monoclinic SnN2O6 in Cc was studied in ML-r²SCAN shifted to the HSE06 gap, where its refractive index n (λ → ∞) equals 1.7.